Estimates, from a fitted model

For each compound: ML-estimated high-frequency dielectric constant; ML-estimated formation energy [eV atom⁻¹]; ML-estimated atomic volume [Å³]; ML-estimated energy gap [eV]
BaCu3Ti4O12, 6.2 -2.6 10.6 1.77
Zr0.7388Sn0.2462S2, 7.4 -1.5 23 1.67
CsZnH3, 3.0 -0.25 19.4 5.01
Sm2MnZnO6, 5.1 -2.9 11.4 2.15
Cl7CsZn3, 2.7 -1.6 27 5.91
NaSc3As2Se10, 7.9 -1.1 25 1.41
CeGa4As12, 15 -0.38 22 0.80
Ba3Zr2O7 [I4/mmm], 4.2 -3.6 16.1 4.59
Cu3O13Ta4, 4.8 -2.4 11.3 2.50
Ba0.67Sr0.33Co2O2.26Se0.59 [Cmcm], 5.2 -1.7 16.0 1.22
NdAg(CO3)2 [C2/c], 3.2 -2.0 12.4 4.24
BaSiS3, 4.5 -1.7 26 4.06
FeAl2S4 [Fd-3m], 6.2 -1.1 18.4 1.96
In0.25Ga0.75P, 9 -0.48 22 2.21
Sr2Be2Co12O22, 5.8 -1.7 10.1 1.26
MgZnF4, 2.0 -3.3 11.2 9.27
YbGePO, 9 -1.7 17.4 1.08
Si2C7N12, 2.7 0.05 17.5 5.50
CaCd2N2, 7.8 -0.33 15.0 1.23
InCrS3, 8 -0.8 19.5 1.19
NiTa2O5, 5.5 -2.6 11.8 2.39
NaP2O5, 2.4 -2.4 12.6 7.03
Ge2Ho2Te4Se, 16 -1.0 28 0.61
LuHf2F11, 2.2 -4.1 13.8 9.31
Pb0.3Ge0.7S [Fm-3m], 14 -0.40 23 1.05
Ba2Cu(ClO)2, 4.4 -2.4 20 2.08
Sm2CaO4, 4.1 -3.6 14.7 5.16
InCl3 [P2_1/c], 3.1 -1.4 27 5.00
NaCuBr2Cl, 3.4 -1.1 25 2.07
B2CdS4, 5.5 -0.59 18.0 3.48
SbF5, 2.0 -2.3 15.1 6.38
TlGaO2, 4.6 -1.6 15.9 3.16